Compound & Theory & Interface energy [J/m²] \\
\hline
GaN (10$\bar{1}$0) covered by HfMo$_{2}$ & ML-r²SCAN & 0.5 \\
AlP (110) covered by Yb & ML-r²SCAN & -1.3 \\
Sc on InAlAs2(110) & ML-r²SCAN & -2.6 \\
In$_{2}$AsP (001) covered by PdCu & ML-r²SCAN & 0.0 \\